Machine-learning estimates, not calculations

crystal; method; remark; result
P63/mmc La(0001) on R-3c InF3(0001); ML-r2SCAN+rVV10; this method failed a lab check: work of separation; interface separation energy 4.07 J/m2
Pm-3m LaPb3(100) on Immm Nb3B4(001); ML-r2SCAN+rVV10; -; interface separation energy 2.38 J/m2
ZnGeN2(010) [Pna21] on TaON(100) [P21/c]; ML-r2SCAN+rVV10; -; interface separation energy 2.44 J/m2
Ti(10-10) [P63/mmc] on NdTe(100) [Fm-3m]; ML-r2SCAN+rVV10; -; interface separation energy 2.21 J/m2
YSF(0001) [P63/mmc] on BaBr2(100) [Pnma]; ML-r2SCAN+rVV10; -; interface separation energy 0.6 J/m2
CaZnF4(101) [I41/a] on Ge3N4(10-10) [P31c]; ML-r2SCAN+rVV10; -; interface separation energy 1.19 J/m2
MgF2(101) [P42/mnm] on NiF2(101) [P42/mnm]; ML-r2SCAN+rVV10; -; interface separation energy 2.06 J/m2
MoSi2(110) [I4/mmm] on Hf2N2S(0001) [P-3m1]; ML-r2SCAN+rVV10; this method failed a lab check: work of separation; interface separation energy 1.74 J/m2
P4/nmm ZrS(001) on I41/amd Mg2NF(001); ML-r2SCAN+rVV10; this method failed a lab check: work of separation; interface separation energy 0.65 J/m2
IrF3(01-12) [R-3c] on BaMoO4(101) [I41/a]; ML-r2SCAN+rVV10; -; interface separation energy 0.48 J/m2
Y(0001) in contact with MoSi2(101); ML-r2SCAN+rVV10; this method has passed no lab check, and failed one on pairs that react; work of interfacial separation per unit area 3.42 J/m2
Cu3Au(110) [Pm-3m] on Pd4S(001) [P-421c]; ML-r2SCAN+rVV10; -; interface separation energy 3.63 J/m2